| Compound | Space group | System | Method | Remark | Result |
|---|---|---|---|---|---|
| enargite Cu3AsS4(110) deposited on tetragonal TaP(101) | - | - | ML-r2SCAN+rVV10 | this method failed a lab check | work of separation 1.96 J m-2 |
| crystalline Nb3HfC4 on amorphous Al2O3 with 4.5 O/nm² between them | - | - | ML-r²SCAN | a learned potential made the glass; this method failed a lab check | effective work function 4.06 eV |
| ScGa2/CdZnTe2(001) stack | - | - | ML-r²SCAN | - | energy per unit interface area 0.22 J m-2 |
| In0.3125Ga0.6875As/GaP0.625Sb0.375 heterojunction, strained to In0.3125Al0.6875P (001) | - | - | ML-HSE06 + SOC | this method failed a lab check | conduction band offset (GaP0.625Sb0.375 relative to In0.3125Ga0.6875As) 0.56 eV |
| P6/mmm YB2(10-11) on R-3c RhF3(10-14) | - | - | ML-r2SCAN+rVV10 | this method failed a lab check | work of separation 4.49 J m-2 |
| W2B on InAlAs2(110) | - | - | ML-r²SCAN | - | energy per unit interface area 2.07 J m-2 |
| Cu2Hg3Ga2Te2F6 | P-1 | (10-1) surface | ML-r²SCAN | - | valence band maximum below the vacuum level 5.05 eV |
| TaZn2 | P6/mmm | Zn migration by the vacancy mechanism, path: the easiest | ML-r2SCAN on a learned potential's paths | - | diffusion energy barrier 0.68 eV |
| KInRh4O8 | F-43m, No. 216 | - | ML-r²SCAN | - | total (electronic + ionic) dielectric constant 10.9 |
| Sr0.5Ca0.5Hf0.25Sn0.75O3/PbTiO3 heterojunction, strained to AgNbO3 (001) | - | - | an ML model of a dielectric-dependent hybrid + SOC | this method failed a lab check | valence band offset (Sr0.5Ca0.5Hf0.25Sn0.75O3 relative to PbTiO3) -1.84 eV |
| LaAl0.25In0.75O3/CaSnO3 on Ba0.5Pb0.5TiO3(001) | - | - | an ML model of a dielectric-dependent hybrid + SOC | this method failed a lab check | valence band offset (LaAl0.25In0.75O3 relative to CaSnO3) 1.04 eV |
| WRu27Si26 | Pm-3m, No. 221 | neutral ruthenium vacancy, Ru-rich conditions | ML-r²SCAN | - | formation energy E_f 0.59 eV |
| 4H-SiC channel with a Ti0.8Al0.2O1.16N0.5 dielectric | - | - | ML-r2SCAN with hybrid band edges | a learned potential made the glass; this method failed a lab check | conduction band offset (CBO, Ti0.8Al0.2O1.16N0.5 minus 4H-SiC) -0.78 eV |
| Si–Al–O–N glass (22.7 at.% Si, 15.8 at.% Al, 46.1 at.% O and 15.4 at.% N) | - | - | ML-r2SCAN with HSE06's shift | a learned potential made the glass; this method failed a lab check | estimated optical band gap Eg from the Tauc plot 5.61 eV |
| crystalline MoN on amorphous HfSiO4 | - | - | ML-r²SCAN | a learned potential made the glass; this method failed a lab check | effective work function 4.38 eV |
| chalcopyrite In0.5Ga0.5As | - | silicon replacing gallium, in the growth environment that most promotes this defect | ML-r2SCAN with HSE06 band edges | further charges may be stable | energy of defect formation with the Fermi level at the gap centre 0.02 eV |
| RbHf6N3 | P21/m, No. 11 | - | ML-r²SCAN | - | incompressibility 85 GPa |
| SiN0.429 glass (ρ = 2.514 g/cm³) | - | - | ML-r2SCAN+rVV10 | a learned potential made the glass | elastic modulus (E) 152 GPa |
| CaTa2O6 | P21/c, No. 14 | (012) surface plane | ML-r²SCAN | - | valence band maximum below the vacuum level 6.52 eV |
| AlSb4Se4 | P-3m1, No. 164 | - | ML-optB86b-vdW | - | enthalpy of formation -0.30 eV atom⁻¹ |
| tetragonal MgAs4(100) with a C15 NdMg2(100) overlayer, coincidence cell 2 | - | - | ML-r2SCAN+rVV10 with HSE06 band edges | this method failed a lab check; 4f levels left out | electron injection barrier 0.59 eV |
| KZr2Bi34Te2As5 | P-3m1, No. 164 | - | ML-r2SCAN+rVV10 | - | G-modulus 15.9 GPa |
| monolayer GaSe in contact with Ir(110) | - | - | ML-r2SCAN+rVV10 | - | energy per unit area to separate the interface into unrelaxed slabs 1.27 J m-2 |
| CoAl/α-Ga2O3(0001) stack | - | - | ML-r2SCAN with HSE06 band edges | this method failed a lab check | electron injection barrier -0.03 eV |